Values estimated by a neural network (not first-principles results).

With ML-r2SCAN, we obtain for the Sr3In2O6(001) surface (I4/mmm) an ionization potential (IP) of 4.59 eV.
Calculations on Fm-3m CaF2(110) on Imma SiB3(010) with ML-r²SCAN+rVV10 (remark: this method failed a lab check) yield a work of separation of 0.77 J m-2.
Calculations on As substituting for Te in Sb2Te3 (R-3m) with ML-HSE06 (remark: further charges may be stable) yield a transition level ε(0/1-) measured from the VBM of 0.00 eV.
With ML-r²SCAN with HSE06 band edges, we obtain for 3C-SiC(001) covered by ScNi2Ga (remark: this method failed a lab check) an n-type Schottky barrier of 0.42 eV.
Calculations on LiIn2Al2As3S2 (P1) with ML-HSE06 yield a predicted bandgap of 2.07 eV.
Calculations on Rh diffusing interstitially in RhSn (Cm) (path: the easiest) with ML-r²SCAN on a learned potential's paths yield a migration barrier of 0.91 eV.
With ML-r2SCAN, we obtain for the Re4Al2Si(111) surface (Fd-3m) an Ead of O using r²SCAN of -1.34 eV.
Calculations on single-layer bismuth oxybromide contacted by antimony(0001) with ML-r²SCAN+rVV10 yield an unrelaxed interfacial cleavage energy of 0.24 J m-2.
With ML-HSEsol, we obtain for CuZn2Te2I (P3m1) a predicted bandgap of 2.01 eV.
With ML-r²SCAN+rVV10, we obtain for Ge20H12CuAs2O4 (C2/c) a predicted bandgap of 0.46 eV.
With ML-r2SCAN, we obtain for amorphous 74.2SiO2·25.8P2O5 (remark: a learned potential made the glass) a static relative permittivity of 4.28.
With ML-HSE06, we obtain for CsK2Mg2F7 (I4/mmm) a predicted bandgap of 8.84 eV.
With ML-r2SCAN, we obtain for the Mo2GaN(10-10) surface (P6_3/mmc) a r2SCAN Ead(H2O) of -0.67 eV.
With ML-r²SCAN+rVV10, we obtain for H21C11NO2 (C2/c) a modulus of rigidity of 5.5 GPa.
With ML-r2SCAN, we obtain for TiBe2Nb3Al6 (Pm-3m) a modulus of rigidity of 89 GPa.
With ML-r2SCAN, we obtain for the BSe(10-10) surface (P6_3/mmc) an ionization potential (IP) of 5.41 eV.
Calculations on AlInAs2(112) [zincblende (110)] with a Ba4Sb2O(001) overlayer, coincidence cell 4 with ML-r²SCAN+rVV10 (remark: this method failed a lab check) yield a work of separation of 0.55 J m-2.
With ML-r2SCAN, we obtain for SrGa2As2O7 (R32) a CBM effective mass of 1.60 mₑ.
Calculations on DyGaSiO5 (Pnma) with ML-r2SCAN yield a bulk modulus B0 of 167 GPa.
Calculations on LiPtRhO4 (Imma) with ML-r2SCAN yield a bulk modulus B0 of 133 GPa.
Calculations on In at an interstitial site in NdAlO3 (R-3c) with an ML model of the study of a defect (r²SCAN, against HSE06's band edges, with one trapped carrier's self-interaction removed) (remark: further charges may be stable) yield a defect formation energy at mid-gap under the most favorable growth conditions of 7.35 eV.
With ML-PBEsol, we obtain for SrIn4Ge2 (Cmmm) a predicted bandgap of 0.00 eV.
With ML-r²SCAN+rVV10 with HSE06 band edges, we obtain for H at an interstitial site in Rb2Te2 (P-62m) (remark: further charges may be stable) a transition level ε(0/1-) measured from the VBM of 0.66 eV.
With ML-r2SCAN, we obtain for an amorphous SiO2/HfO2 gate stack with 3.6×10¹⁴ cations/cm² in its 50% Nd–50% Sc oxide dipole layer (remark: a learned potential made the glass; this method failed a lab check; the HfO2 is largely crystalline) a ΔVT of -0.381 V.